# ML estimates for possibly hypothetical materials (not first-principles results)

We ran ML-r²SCAN on manganese(II) iodate(110) (space group Pa-3) and found that its surface energy per unit area is 0.39 J/m2.

We ran ML-r²SCAN on Ca3RuSi3 (space group Imm2) and found that its formation energy from the elements is -0.53 eV per atom.

We ran ML-r²SCAN on Ba2SrGe2N2 (space group P21/m) and found that its intrinsic resistivity at 300 K is 52 uOhm cm.

We ran ML-r²SCAN on Be5Au deposited on SiGe (110) and found that its interface energy is 0.98 J/m2.

We ran ML-r²SCAN on Hf15ReO32 (space group P1) and found that its average electron effective mass is 19.4 m0.

When ScVRhO6 (space group C2/c) is calculated with ML-r²SCAN+U, the average electron effective mass is 4.6 m0.

We ran an ML model of a learned potential on amorphous Al28Si29Mg22La21 oxide and found that its mass per unit volume is 3.66 g/cm³.

When Sc3V7C8 (space group I4/m) is calculated with ML-PBEsol, the shear modulus is 149 GPa.